monolayer GeSe on Zn(0001) by ML-r2SCAN+rVV10 -> energy per unit area to separate the interface into unrelaxed slabs 0.59 J m⁻²
monoclinic Ca2VSi5Ir3 (No. 15) by ML-r2SCAN -> ΔHf -0.79 eV atom⁻¹
Mg3Cd/a-ZrO2 gate stack, with 7 interfacial O atoms per nm² by ML-r2SCAN (remark: a learned potential made the glass) -> work per unit area to separate the interface without relaxation 3.72 J m⁻²
W(110) on top of LaAlO3(10−14) by ML-r2SCAN+rVV10 with HSE06 band edges -> electron Schottky barrier 1.35 eV